formula & space group & theory & RPBE-calculated oxygen adsorption energy ΔE_O* [eV] \\
\hline
PuK3Rb2O6(201) & C2/m & ML-RPBE & 2.50 \\